Surrogate-model predictions

Q: What does ML-r²SCAN+rVV10 give for P63/mmc Ti2AlN(0001) on Pnma Ni3B(010)?
A: The work of separation is 5.8 J/m².

Task: estimate the ML-r²SCAN+rVV10 result for monoclinic Nb6C5(021) grown on bcc Na(100).
Answer: work of separation 1.3 J/m²

Task: estimate the ML-r²SCAN+rVV10 result for tetragonal YB4(001) grown on cubic TaN(100).
Answer: work of separation 2.3 J/m²

Q: What does ML-r²SCAN+rVV10 give for fluorite-type RaF2(111) grown on cubic ZnS(110)?
A: The work of separation is 0.8 J/m².

Q: What does ML-r²SCAN+rVV10 give for hexagonal Nb2GaC(10-10) grown on Td-WTe2(001)?
A: The work of separation is 0.9 J/m².

Task: estimate the ML-r²SCAN+rVV10 result for cubic MgPd(110) grown on cubic Co2MnGa(110).
Answer: work of separation 3.2 J/m²

Q: What does ML-r²SCAN+rVV10 give for hexagonal TaB2(0001) grown on bcc Na(111)?
A: The work of separation is 1.5 J/m².

Q: What does ML-r²SCAN+rVV10 give for hexagonal Ru(0001) grown on rhombohedral BaTiO3(11-20) (remark: this method failed a lab check: work of separation)?
A: The work of separation is 1.4 J/m².

Task: estimate the ML-r²SCAN+rVV10 result for P6/mmm LaCu2(0001) on Fm-3m K2Se(110) (remark: this method failed a lab check: work of separation).
Answer: work of separation 0.8 J/m²

Task: estimate the ML-r²SCAN+rVV10 result for hexagonal NiAs(10-10) grown on cubic CoSi(110).
Answer: work of separation 2.2 J/m²

Task: estimate the ML-r²SCAN+rVV10 result for P4/mmm CuAu(001) on Fddd TiSi2(010).
Answer: work of separation 3.2 J/m²

Task: estimate the ML-r²SCAN+rVV10 result for orthorhombic TiSi(210) grown on tetragonal Ba2HfS4(001) (remark: this method failed a lab check: work of separation).
Answer: work of separation 1.2 J/m²

Q: What does ML-r²SCAN+rVV10 give for rhombohedral RbDyO2(10-14) grown on orthorhombic RuAs2(001)?
A: The work of separation is 0.9 J/m².

Q: What does ML-r²SCAN+rVV10 give for P4/mmm TiAl(101) on P-62m Pd2Si(0001)?
A: The work of separation is 3.4 J/m².

Task: estimate the ML-r²SCAN+rVV10 result for P-421m BaS3(001) on Cmmm CdUO4(010).
Answer: work of separation 0.6 J/m²

Task: estimate the ML-r²SCAN+rVV10 result for cubic FeNi3(100) grown on ε-ZnO2H2(101) (remark: this method failed a lab check: work of separation).
Answer: work of separation 0.9 J/m²

Q: What does ML-r²SCAN+rVV10 give for AlB2-type YbSi2(10-11) grown on tetragonal BaTiO3(110) (remark: this method failed a lab check: work of separation)?
A: The work of separation is 1.5 J/m².

Task: estimate the ML-r²SCAN+rVV10 result for Fm-3m Pt(100) on R-3m Ba2PCl(01-12) (remark: this method failed a lab check: work of separation).
Answer: work of separation 1 J/m²

Q: What does ML-r²SCAN+rVV10 give for zircon-type TaBO4(100) grown on cubic Ag3PO4(110)?
A: The work of separation is 0.9 J/m².

Task: estimate the ML-r²SCAN+rVV10 result for Fm-3m LaMg3(100) on P-6m2 TaN(10-10).
Answer: work of separation 2.3 J/m²

Q: What does ML-r²SCAN+rVV10 give for Pm-3m HoMg(110) on Fm-3m Pb(111)?
A: The work of separation is 1.6 J/m².

Q: What does ML-r²SCAN+rVV10 give for bcc Li(100) grown on hexagonal Re(0001)?
A: The work of separation is 2.4 J/m².

Task: estimate the ML-r²SCAN+rVV10 result for Ag(111) on Al-ended AlB2(0001) (aluminium diboride structure) (remark: this method has passed no lab check, and failed one on pairs that react).
Answer: work of separation 2.2 J/m²

Q: What does ML-r²SCAN+rVV10 give for P-AuBr(001) grown on tetragonal SnO2(101)?
A: The work of separation is 0.3 J/m².